Approximate values: calculated results with some random noise added.

In the approximate HSE06 hybrid DFT description of Ge on Ga's site next to interstitial N in wurtzite GaN (P63mc), the pair binding energy (isolated defects minus complex) for neutral pair from neutral constituents is about 1.4 eV.
System: Sn_Si in the film at the a-Ti0.50Si0.50/Si interface (sample 7, site 5, neighbors: 6 Ti, 2 Si); functional: approximate r2SCAN (VASP, relaxed); ΔE_seg (bulk reference): about 0.0 eV.
We report the approximate r2SCAN+rVV10 unrelaxed W_sep for 1L-GeS in contact with VSe2 as about 0.4 J/m^2.
Applied to silver interstitial migration in rutile GeO2 (+2 charge state, unpaired electrons: 1), approximate r2SCAN meta-GGA gives the upper bound on the 3D migration barrier as about 1.70 eV.
